ScSb2S4Br in C2/m, (20-1) surface, from the bulk band edges
functional: ML-r²SCAN+rVV10
E_vac − E_VBM: 6.04 eV

Cu3TaO4 in P2/c, (10-1)-oriented surface, from the bulk band edges
functional: ML-HSE06
E_vac − E_VBM: 5.82 eV

PIrSe2O2 in P21/c, (010) surface, from the bulk band edges
functional: ML-HSE06
E_vac − E_VBM: 6.38 eV

tritin tetraoxide (Sn3O4) in P2_1/c, (100)-oriented surface, from the bulk band edges
functional: ML-HSE06
E_vac − E_VBM: 5.47 eV

LaYAl4Bi2O12 in P21/c, (21-2) surface, from the bulk band edges
functional: ML-r²SCAN
E_vac − E_VBM: 6.41 eV

Sr5Al2P6 in Pbam, (010)-oriented surface, from the bulk band edges
functional: ML-HSE06
E_vac − E_VBM: 2.19 eV

K3Y2ScS6 in C2/m, (11-1)-oriented surface, from the bulk band edges
functional: ML-HSE06
E_vac − E_VBM: 5.14 eV

Lu6In5SbO18 in P1, (-111) surface, from the bulk band edges
functional: ML-r²SCAN
E_vac − E_VBM: 5.07 eV

ordered Mg0.4Zn0.6Se0.2Te0.8 in I-4m2, (100)-oriented surface, from the bulk band edges
functional: ML-r²SCAN
E_vac − E_VBM: 5.69 eV

Ba6Si2O9S in Fm-3m, (311) surface, from the bulk band edges
functional: ML-r²SCAN
E_vac − E_VBM: 3.21 eV

CaMnTeO6 in P312, (0001)-oriented surface, from the bulk band edges
functional: ML-HSE06
E_vac − E_VBM: 6.10 eV

TiO(SeO3) in P2_12_12_1, (001)-oriented surface, from the bulk band edges
functional: ML-r²SCAN
E_vac − E_VBM: 7.34 eV

distrontium silicate (Sr2SiO4) in Pnma, (001)-oriented surface, from the bulk band edges
functional: ML-r²SCAN
E_vac − E_VBM: 4.59 eV

Co2Ga4O9 in C2/m, (100)-oriented surface, from the bulk band edges
functional: ML-HSE06
E_vac − E_VBM: 7.89 eV

NaCaCuCl4 in Pnma, (100)-oriented surface, from the bulk band edges
functional: ML-HSE06
E_vac − E_VBM: 6.51 eV

ZrW2O8 in C2/c, (11-1) surface, from the bulk band edges
functional: ML-r²SCAN
E_vac − E_VBM: 8.78 eV